Estimated by a model fitted to DFT

{"compound": "Pnma BaBr2(100) on Fm-3m SrO(100)", "method": "ML-predicted r²SCAN+rVV10", "separation work [J/m²]": 0.3}
{"compound": "YNi2(110)/AlAsO4(10-12) interface", "method": "ML-predicted r²SCAN+rVV10", "remark": "this method failed a lab check: work of separation", "separation work [J/m²]": 3.42}
{"compound": "BeO(0001)B/Si2N2O(100) interface", "method": "ML-predicted r²SCAN+rVV10", "separation work [J/m²]": 4.08}
{"compound": "Cmcm YGe(111) on Pm-3m CoAl(111)", "method": "ML-predicted r²SCAN+rVV10", "separation work [J/m²]": 3.3}
{"compound": "RuAl(110) on top of Mo2N(101) (anti-anatase type)", "method": "ML-predicted r²SCAN+rVV10", "remark": "this method has passed no lab check, and failed one on pairs that react", "ideal work of separation (W_sep) [J/m²]": 3.98}
{"compound": "P4/mbm Nb3B2(111) on P63/mmc PdTe(10-10)", "method": "ML-predicted r²SCAN+rVV10", "separation work [J/m²]": 2.62}
{"compound": "ZrC(100)/PrN(100) interface", "method": "ML-predicted r²SCAN+rVV10", "remark": "this method failed a lab check: work of separation", "separation work [J/m²]": 1.26}
{"compound": "P63/mmc Cr2AlC(0001) on Fd-3m C(110)", "method": "ML-predicted r²SCAN+rVV10", "remark": "this method failed a lab check: work of separation", "separation work [J/m²]": 6.01}
{"compound": "Rh(001) on top of W2C(101) (ζ-Fe2N type)", "method": "ML-predicted r²SCAN+rVV10", "remark": "this method has passed no lab check, and failed one on pairs that react", "ideal work of separation (W_sep) [J/m²]": 5.13}
{"compound": "Fm-3m Co2MnSn(111) on Im-3m W(110)", "method": "ML-predicted r²SCAN+rVV10", "separation work [J/m²]": 5.16}
{"compound": "Fe(110)/Nb2B3(010) interface", "method": "ML-predicted r²SCAN+rVV10", "separation work [J/m²]": 4.51}
{"compound": "P-3m1 Ag2F(01-11) on Fm-3m ScB12(110)", "method": "ML-predicted r²SCAN+rVV10", "separation work [J/m²]": 2.56}